Estimates for ideal, clean interfaces

[surrogate r2SCAN+rVV10] ScSb(100) (Fm3̄m) on a TiAl(101) (P4/mmm) substrate: work of separation = 2 J/m^2
[surrogate r2SCAN+rVV10] Pnma IrSi(011) on Pnma NiSi(001): work of separation = 3.2 J/m^2
[surrogate r2SCAN+rVV10] Fm-3m Au(100) on I4/mmm Ba2PbO4(001) (remark: this method failed a lab check: work of separation): work of separation = 0.9 J/m^2
[surrogate r2SCAN+rVV10] CoPt(001) (P4/mmm) on a K₂PtS₂(011) (Immm) substrate (remark: this method failed a lab check: work of separation): work of separation = 1.3 J/m^2
[surrogate r2SCAN+rVV10] HfS₂(0001) (P3̄m1) on a Cs₂GeF₆(110) (Fm3̄m) substrate: work of separation = 0.2 J/m^2
[surrogate r2SCAN+rVV10] SrGa₄(101) (I4/mmm) on a ZnAl₂Se₄(100) (I4̄) substrate (remark: this method failed a lab check: work of separation): work of separation = 0.7 J/m^2
[surrogate r2SCAN+rVV10] SiO₂(100) (I4̄2d) on a CdSe(110) (F4̄3m) substrate: work of separation = 1.1 J/m^2
[surrogate r2SCAN+rVV10] Mo₂C(010) (Pbcn) on a Mg(0001) (P6₃/mmc) substrate: work of separation = 2.9 J/m^2